Estimates, from a fitted model

# ML-estimated bulk modulus K [gigapascals]; ML-estimated enthalpy of formation [eV/at.]
LaCr7O12, 210 -2.55
Cu0.92Zn0.08O (#225), 140 -0.83
Ru0.6Si0.4, 250 -0.48
TbMgIn, 58 -0.49
Ce0.98SSm0.02, 80 -2.30
Al0.29Fe0.71O2H, 160 -1.77
SrTa2Bi2PbO11, 100 -2.29
Cu1.8S0.94Se0.06, 80 -0.26
H1.4Cd0.6Mn2O7, 39 -1.25
In0.93Fe0.07Sb, 48 -0.12
GaBiTeSe2, 32 -0.45
K9Na2Tl6Cl29, 15 -1.53
Zr6C5O, 220 -1.42
Bi0.2Sb1.8O3, 38 -1.42
SiC1.017Co0.006Os0.009, 210 -0.33
HfN3 (#12), 150 -0.74